Rough figures, taken from calculations and perturbed at random

## zinc blende CdTe, nearest-neighbor V_Cd–Na_Cd pair
approximate HSE06 results
pairing energy for EF at the CBM (energy released on pairing): -0.68 eV

## m-HfO2, nearest-neighbor H_i–Nb_Hf pair
approximate HSE06 results
pairing energy for Nb_Hf^-1 + H_i^-1 → (Nb_Hf-H_i)^-2 (energy released on pairing): -0.07 eV

## B1 MgO, nearest-neighbor Ti_Mg–N_O pair
approximate HSE06 results
pairing energy for neutral defects (energy released on pairing): 3.95 eV

## anatase TiO2, He_i migration, neutral
approximate r²SCAN results
E_mig for 3D diffusion: 0.16 eV

## rhombohedral LaAlO3 (R-3c, rhombohedral), nearest-neighbor V_O–V_Al pair
approximate HSE06 results
pairing energy for EF at the CBM (energy released on pairing): 0.79 eV

## c-Si, nearest-neighbor S_Si–In_Si pair
approximate HSE06 results
pairing energy for In_Si^-1 + S_Si^+2 → (In_Si-S_Si)^+1 (energy released on pairing): 1.41 eV

## 4H-SiC, nearest-neighbor Si_C–N_C pair
approximate HSE06 results
pairing energy for neutral defects (energy released on pairing): 0.08 eV

## cubic Y2O3 (Ia-3, cubic), nearest-neighbor N_O–N_O pair
approximate HSE06 results
pairing energy for EF at the CBM (energy released on pairing): -0.28 eV

## monoclinic Ga2O3, nearest-neighbor V_Ga–Mg_Ga pair
approximate HSE06 results
remark: Mg_Ga–v_Ga(+2) can rearrange into a lower defect; the host may rearrange around Mg_Ga–v_Ga(+2); Mg_Ga–v_Ga(+1) can rearrange into a lower defect; the host may rearrange around Mg_Ga–v_Ga(+1); Mg_Ga–v_Ga can rearrange into a lower defect
charge-state transition level (+2/+1) referenced to the VBM: 0.98 eV

## Hf1 O4 Zr1 (Pc, monoclinic), nearest-neighbor W_Hf–Si_Hf pair, atomically ordered alloy
approximate HSE06 results
pairing energy for Si_Hf^0 + W_Hf^0 → (Si_Hf-W_Hf)^0 (energy released on pairing): 0.45 eV

## monoclinic ZrO2 (P21/c), Al on Zr's site next to Ga on Zr's site
approximate HSE06 results
remark: the host may rearrange around Al_Zr–Ga_Zr(+2); the host may rearrange around Al_Zr(+1); the host may rearrange around Ga_Zr(+1)
pairing energy for Al_Zr^+1 + Ga_Zr^+1 → (Al_Zr-Ga_Zr)^+2 (energy released on pairing): 1.94 eV

## rutile SnO2 (P42/mnm, tetragonal), nearest-neighbor Zn_Sn–Zn_Sn pair
approximate HSE06 results
remark: the host may rearrange around Zn_Sn–Zn_Sn(0); the host may rearrange around Zn_Sn–Zn_Sn(-1)
charge-state transition level (0/-1) referenced to the VBM: 0.89 eV

## Ge (Fd-3m), vanadium migration by the interstitial mechanism, diamond-cubic, charge +1, unpaired electrons: 4
approximate r²SCAN results
E_mig for 3D diffusion: 0.65 eV

## wurtzite BeO (P63mc, hexagonal), nearest-neighbor H_i–F_O pair
approximate HSE06 results
remark: some electrons of F_O–H_i(-4) may be the host's own; F_O–H_i(-4) may not be converged; some electrons of F_O(-3) may be the host's own
pairing energy for F_O^-3 + H_i^-1 → (F_O-H_i)^-4 (energy released on pairing): -0.3 eV

## wurtzite GaN (P63mc), C on N's site next to a vacancy of Ga
approximate HSE06 results
remark: C_N–v_Ga(0) can rearrange into a lower defect; C_N–v_Ga can rearrange into a lower defect
charge-state transition level (0/-3) referenced to the VBM: 1.84 eV

## diamond (C), nearest-neighbor V_C–Al_C pair
approximate HSE06 results
pairing energy for Al_C^0 + V_C^+1 → (Al_C-V_C)^+1 (energy released on pairing): 7.1 eV